Approximate values from a learned model for possibly hypothetical materials (not first-principles results)

Ti12GeMo6N22 in No. 119 by ML-r²SCAN => V/N 9.9 Å^3/atom
Ti15V2Ge15 in P-6m2 by ML-r²SCAN => V/N 16 Å^3/atom